Predictions of a model fitted to DFT for known or invented materials.

Calculations on a titanium atom occupying a hafnium lattice site in Hf2(CN2)N2 (P-3m1) with an ML model of the study of a defect (r2SCAN, against HSE06's band edges, with one trapped carrier's self-interaction removed) (remark: further charges may be stable) yield a defect formation energy (DFE) with E_F at the center of the band gap, under defect-favoring growth conditions of 0.63 eV.
With ML-r2SCAN+rVV10 with HSE06 band edges, we obtain for a rubidium antisite on the sulfur site in Rb4US5 (I4/m) (in the growth that favours it most) (remark: further charges may be stable) a ΔH_f (E_F = E_VBM + E_g/2) of 1.45 eV.
Calculations on a chromium atom occupying a manganese lattice site in Mg2Mn3O8 (C2/m) with an ML model of the study of a defect (r2SCAN, against HSE06's band edges) (remark: further charges may be stable) yield a defect formation energy (DFE) with E_F at the center of the band gap, under defect-favoring growth conditions of 0.69 eV.
With ML-r2SCAN with HSE06 band edges, we obtain for an oxygen interstitial in BaNd2PdO5 (I41/amd) (in the growth that favours it most) (remark: further charges may be stable) a ΔH_f (E_F = E_VBM + E_g/2) of 1.27 eV.
With ML-r2SCAN+rVV10 with HSE06 band edges, we obtain for a tellurium vacancy in Sn8Ge4Te9O3 (P-1) (in the growth that favours it most) (remark: further charges may be stable) a ΔH_f (E_F = E_VBM + E_g/2) of 1.45 eV.
With ML-r2SCAN with HSE06 band edges, we obtain for boron in an interstitial position in SnO2 (P42/mnm) (in the growth that favours it most) (remark: further charges may be stable) a ΔH_f (E_F = E_VBM + E_g/2) of -1.01 eV.
With ML-r2SCAN with HSE06 band edges, we obtain for a selenium vacancy in ordered CdSe0.5S0.5 (R3m) (in the growth that favours it most) (remark: further charges may be stable) a ΔH_f (E_F = E_VBM + E_g/2) of 1.10 eV.
With ML-r2SCAN+rVV10 with HSE06 band edges, we obtain for a sulfur vacancy in BiCuZrS4 (Imma) (in the growth that favours it most) (remark: further charges may be stable) a ΔH_f (E_F = E_VBM + E_g/2) of 0.97 eV.